Output of a DFT surrogate for real and hypothetical materials (not calculations):

ML-r2SCAN run on SbCd/a-ZrO2, with 2 O/nm² at the interface (remark: a learned potential made the glass; this method failed a lab check) finished: effective work function = 4.55 eV
ML-r2SCAN run on W3Rh/a-Al2O3 (remark: a learned potential made the glass; this method failed a lab check) finished: effective work function = 4.26 eV
ML-r2SCAN run on Ir3W on amorphous HfO2 (remark: a learned potential made the glass; this method failed a lab check) finished: effective work function = 4.53 eV
ML-r2SCAN run on LaPd/a-HfSiO4 (remark: a learned potential made the glass; this method failed a lab check) finished: effective work function = 3.74 eV
ML-r2SCAN run on crystalline VTaC2 on amorphous HfO2 (remark: a learned potential made the glass; this method failed a lab check) finished: effective work function = 4.23 eV
ML-r2SCAN run on Ir3Ru/a-HfO2 (remark: a learned potential made the glass; this method failed a lab check) finished: effective work function = 4.66 eV
ML-r2SCAN run on Pd3Pt/a-HfO2, with 7 O/nm² at the interface (remark: a learned potential made the glass; this method failed a lab check) finished: effective work function = 6.21 eV
ML-r2SCAN run on Ga3Rh on amorphous SiO2 (remark: a learned potential made the glass; this method failed a lab check) finished: effective work function = 4.14 eV
ML-r2SCAN run on crystalline TaZr/a-HfO2 (remark: a learned potential made the glass; this method failed a lab check) finished: effective work function = 3.60 eV
ML-r2SCAN run on crystalline Ti3MoN4/a-HfO2, with 4.5 O/nm² at the interface (remark: a learned potential made the glass; this method failed a lab check) finished: effective work function = 5.13 eV
ML-r2SCAN run on crystalline MoTiC2 on amorphous Al2O3 with 4.5 O/nm² between them (remark: a learned potential made the glass; this method failed a lab check) finished: effective work function = 4.24 eV
ML-r2SCAN run on AlNb/a-HfO2 (remark: a learned potential made the glass; this method failed a lab check) finished: effective work function = 3.59 eV
ML-r2SCAN run on TiTl/a-ZrO2, with 7 O/nm² at the interface (remark: a learned potential made the glass; this method failed a lab check) finished: effective work function = 3.95 eV
ML-r2SCAN run on crystalline Zr3Nb on amorphous ZrO2 (remark: a learned potential made the glass; this method failed a lab check) finished: effective work function = 3.60 eV
ML-r2SCAN run on IrMo on amorphous HfO2 (remark: a learned potential made the glass; this method failed a lab check) finished: effective work function = 4.20 eV
ML-r2SCAN run on Al3Zn/a-HfO2 (remark: a learned potential made the glass; this method failed a lab check) finished: effective work function = 3.46 eV
ML-r2SCAN run on Ag3Pt/a-HfO2, with 2 O/nm² at the interface (remark: a learned potential made the glass; this method failed a lab check) finished: effective work function = 5.22 eV
ML-r2SCAN run on RuSb/a-HfO2 (remark: a learned potential made the glass; this method failed a lab check) finished: effective work function = 4.67 eV
ML-r2SCAN run on crystalline Ti3Ru/a-HfO2 (remark: a learned potential made the glass; this method failed a lab check) finished: effective work function = 3.71 eV
ML-r2SCAN run on crystalline NbAlN2/a-HfO2 (remark: a learned potential made the glass; this method failed a lab check) finished: effective work function = 3.92 eV
ML-r2SCAN run on crystalline IrTa/a-HfO2, with 2 O/nm² at the interface (remark: a learned potential made the glass; this method failed a lab check) finished: effective work function = 4.31 eV
ML-r2SCAN run on crystalline WNbC2/a-HfO2 (remark: a learned potential made the glass; this method failed a lab check) finished: effective work function = 4.16 eV
ML-r2SCAN run on Au3Pt/a-Al2O3 (remark: a learned potential made the glass; this method failed a lab check) finished: effective work function = 5.19 eV
ML-r2SCAN run on Pt3Sc/a-SiO2 (remark: a learned potential made the glass; this method failed a lab check) finished: effective work function = 4.44 eV